At the ML-r2SCAN+rVV10 level, CuAu(101) on CdF2(110) (fluorite structure) (remark: this method failed a lab check) shows an ideal work of separation (W_sep) of 0.9 J m-2. At the ML model of the study of a defect (r2SCAN, against HSE06's band edges, with one trapped carrier's self-interaction removed) level, the Cu_{Ge} defect in trigermanium tetranitride (Ge3N4) [P31c] (remark: further charges may be stable) shows a defect formation energy at mid-gap under the most favorable growth conditions of 4.2 eV. According to ML-HSE06, In2 Mn1 O4 Zn1 [I-4] has a predicted electronic band gap of 0.7 eV. According to ML-r2SCAN+rVV10 with HSE06 band edges, the TaN(100)–1L PtS2 interface (remark: this method failed a lab check) has an n-type SBH of 1.1 eV. At the ML-HSE06 with spin–orbit coupling level, the Al0.875In0.125As/In0.375Ga0.625As0.5625P0.4375 interface (substrate: GaAs(001)) (remark: this method failed a lab check) shows a CBO (In0.375Ga0.625As0.5625P0.4375 − In0.125Al0.875As) of -0.2 eV. According to ML-r2SCAN+rVV10, a (100) slab of Ag24 Cr8 Pt1 Ru1 [Cmm2] has a surface energy σ of 1.4 J m-2. According to ML-r2SCAN+rVV10 with HSE06 band edges, monolayer MoSSe (Se side down) on HfTe2 (remark: this method failed a lab check) has an n-type SBH of 1.2 eV. According to ML-r2SCAN+rVV10, Ru(0001) on KTaO3(110) (cubic perovskite structure) (remark: this method failed a lab check) has an ideal work of separation (W_sep) of 1.2 J m-2. At the ML-r2SCAN level, the (001) surface of Cs3Hf7Zr3C3N8 [P4/nmm] shows an E_ads(H) from r2SCAN of -0.1 eV. According to ML-r2SCAN+rVV10, Cd2 Ga5 K8 Te16 V1 [Cmm2] has a modulus of rigidity (G) of 10 GPa. At the ML-r2SCAN+rVV10 level, Ba and Si on each other's sites in barium orthothiosilicate (Ba2SiS4) [P2_1/c] (charge: 0) shows an energy cost of swapping two nearby atoms of 5.5 eV. According to ML-r2SCAN+rVV10, a (010) slab of O2 Ra2 Sb2 Se3 [C2/m] (from the bulk band edges) has an ionisation energy of 4.2 eV. According to ML-r2SCAN+rVV10, C7H8ClNOZn [P212121] has an electron band mass of 6 m₀. At the ML-r2SCAN+rVV10 level, SrPr3Si4 [Pmmm] (remark: 4f levels left out) shows a predicted electronic band gap of 0.0 eV. At the ML-r2SCAN level, a (40-3) slab of Bi3 In1 O3 [C2/m] shows a vacuum work function of 3.8 eV. At the ML-r2SCAN level, Al1 Ni1 Pt2 Ti2 Zr3 [Amm2] shows a modulus of rigidity (G) of 60 GPa. At the ML-r2SCAN level, CsKLiBiO3 [P21] (at 300 K) shows a lattice thermal conductivity without isotope scattering of 0.9 W/(m K). According to ML-HSE06, Pt2 S4 Se13 Ta6 [C2/m] has a predicted electronic band gap of 0.0 eV. According to ML-r2SCAN, Li3 S4 Ti1 [P-43m] has a predicted electronic band gap of 0.0 eV. According to ML-r2SCAN, Cu3 Pt1 Rh24 V8 [Immm] has a ΔH_f of -0.3 eV per atom. According to ML-r2SCAN, a-SiO2/(Ga,U)O_x/a-HfO2 (Ga:U = 50:50 in the interlayer) (remark: a learned potential made the glass; this method failed a lab check; the HfO2 is largely crystalline) has a threshold-voltage change (ΔV_TH) of -0.03 V. At the ML-HSE06 level, Na2 O7 Pb2 Ti2 [P-3] shows a predicted electronic band gap of 4.1 eV. According to ML-r2SCAN, a (001) slab of Ag4 Au1 In1 [C2/m] has a vacuum work function of 4.3 eV. At the ML-r2SCAN level, Ti2Ir5Ge [Pbam] shows a modulus of rigidity (G) of 133 GPa.